{"compound": "CsPuSnCl6", "space_group": "#5", "method": "ML-r²SCAN+rVV10", "effective mass (holes) [m₀]": 40}
{"compound": "Fr3AmF8", "space_group": "I4/mmm", "method": "ML-r2SCAN", "effective mass (holes) [m₀]": 14.6}